Surrogate-model predictions for possibly hypothetical materials (not first-principles results).

Crystal & Symmetry & System & Method & Remark & Result \\
\hline
non-crystalline Ga–Ge–Si–Se (13 at.% Ga, 30 at.% Ge, 16 at.% Si and 41 at.% Se) & - & - & ML-r2SCAN+D3 & a learned potential made the glass & formation energy -0.18 eV/atom \\
Ti2In2C & R-3m & - & ML-r2SCAN+rVV10 & - & shear modulus 63 GPa \\
Lu2MnRhO6 & P-1 & - & ML-DFT-HSE06 & - & formation energy -2.55 eV per atom \\
In0.0625Ga0.9375As/Al0.625Ga0.375As0.6875P0.3125 interface, coherently strained to (001)-oriented GaAs & - & - & ML-HSE06 + SOC & this method failed a lab check & electron barrier from the first layer into the second 0.23 eV \\
BaCa5Sb4 & P-3m1 & - & ML-r2SCAN+rVV10 & without LO-TO splitting & highest zone-center phonon 205 cm⁻¹ \\
Rb5InBr6 & C2/m & - & ML-DFT-HSE06 & - & predicted band gap 4.47 eV \\
Ag5Hg2Sc5(SO4)12 & P2 & - & ML-DFT-HSE06 & - & predicted band gap 3.66 eV \\
BaBe2As2 & P-3m1 & Ce on Ba's site & an ML model of the study of a defect (r2SCAN, against HSE06's band edges) & further charges may be stable & defect's formation energy in mid-gap, under the growth that favours it 0.25 eV \\
BeNiF4 & Cmc2_1 & - & ML-PBEsol+U & - & static dielectric constant 4.72 \\
Mn2GaRe3GeB2 & P-3m1 & (0001) facet & ML-DFT-r2SCAN & - & surface energy 1.53 J/m² \\
CuGe2Ba3 & Cc & (13-1) surface & ML-DFT-PBEsol & - & surface energy 0.50 J/m² \\
β-Al0.25In0.5Ga1.25O3/β-Ga2O3 interface, coherently strained to (001)-oriented β-Ga2O3 & - & - & an ML model of a dielectric-dependent hybrid + SOC & this method failed a lab check & electron barrier from the first layer into the second 0.20 eV \\
CsDyZnSe3 & Cmcm & (011) facet & ML-r2SCAN+rVV10 & - & surface energy 0.49 J/m² \\
Nb4BTe4 & I4/mcm & (310) facet & ML-DFT-r2SCAN & - & surface energy 0.05 J/m² \\
non-crystalline Si0.59Sr0.29Al0.12Ox & - & - & ML-DFT-r2SCAN & a learned potential made the glass & formation energy -3.09 eV/atom \\
TaVRhIr & I-4m2 & (116) facet & ML-DFT-r2SCAN & - & work function 4.37 eV \\
1L MoTe2 supported on Sn (100) & - & - & ML-r2SCAN+rVV10 with HSE06 band edges & this method failed a lab check & electron barrier 0.56 eV \\
Be3CrN4 & Pmn2_1 & - & ML-G0W0 with spin-orbit coupling & - & predicted band gap 2.87 eV \\
Ti2(PO4)2(SeO4) & Cc & - & ML-DFT-r2SCAN & - & hole mass 4.6 m_e \\
trigonal SrSb2O6 (11-20) deposited on orthorhombic Te2SO7 (010) & - & - & ML-r2SCAN+rVV10 & this method failed a lab check & work of separation 0.32 J/m² \\
LaSb3O9 & P21/m & Tb on La's site, in the growth that favours it most & ML-r2SCAN with HSE06 band edges & further charges may be stable & formation energy with Fermi level in mid gap 0.50 eV \\
Pb (111) coating on BaF2 (111) (fluorite structure) & - & - & ML-r2SCAN+rVV10 with HSE06 band edges & - & electron barrier 3.37 eV \\
AlTe & R3m & - & ML-DFT-r2SCAN & - & electronic permittivity by r2SCAN 7.14 \\
BN & P6_3/mmc & Se replacing B & ML-PBE0 & further charges may be stable & transition level above valence band (+1/0) 3.38 eV \\
NiN2 & Pmma & - & ML-DFT-r2SCAN & - & bulk modulus 119 GPa \\
Ag6SiO4(SO4) & I4_1/amd & Pd replacing Si & an ML model of the study of a defect (r2SCAN, against HSE06's band edges) & further charges may be stable & defect's formation energy in mid-gap, under the growth that favours it 3.18 eV \\
Sr2CaWO6 & I4/m & Ca on the W site, at the chemical potential limit most favorable to the defect & ML-r2SCAN with HSE06 band edges & further charges may be stable & formation energy with Fermi level in mid gap 4.39 eV \\
PtFe & P4/mmm & (101) facet & ML-DFT-r2SCAN & - & adsorption energy of OOH by r2SCAN 3.06 eV \\
TbY2Mg6Sb9Ir12 & R3 & - & ML-DFT-r2SCAN & - & shear modulus 64 GPa \\
Au2O3 & Fdd2 & O_Au–Au_O double antisite, charge: 0 & ML-DFT-r2SCAN & - & energy to exchange two nearby atoms 4.17 eV \\
La6CoRu2Au & R3 & - & ML-DFT-r2SCAN & - & formation energy -0.26 eV per atom \\
amorphous Y42Si32P13Na13 oxide & - & - & ML-r2SCAN+rVV10 & a learned potential made the glass & formation energy -3.28 eV/atom \\